Estimates, from a fitted model

Columns: ML-estimated bandgap [eV]; ML-estimated formation enthalpy [eV/atom]; ML-estimated volume per atom [Å³]; ML-estimated θ_D [kelvins]; ML-estimated dielectric constant
Cc LiAs0.85P0.15Se2 1.3 -0.62 22 210 17.5
GeHg2S4 2.2 -0.35 23 190 16.5
BaSe0.6S0.4 3.4 -2.37 34 220 11.2
As4S22Yb11 1.9 -1.66 22 260 14.9
Al0.08Sn2.92N4 1.8 -0.01 13.0 480 17.2
Be0.97Cd0.03Te 2.9 -0.47 22 320 8.2
BaNNd2O5V 2.3 -2.96 15.5 350 20.2
Mo0.06W0.94O2 1.0 -2.06 11.0 460 20.3
CsO2Sc 4.9 -2.98 18.7 310 14.9
Cs2NaVBr0.3Cl5.7 2.6 -2.02 28 190 6.6
MgSb2Se4 1.0 -0.58 27 190 37.6
CeKS3 2.2 -1.77 27 250 11.5
Ni0.8Pt0.2Cr2O4 2.6 -2.03 10.2 480 11.0
Sn2SbS1.9Se0.1I3 1.6 -0.40 33 150 36.1
Pmn21 Ag2S2Se2SnZn 1.6 -0.44 24 200 9.9
InNdO9W2 3.7 -2.52 13.7 320 14.7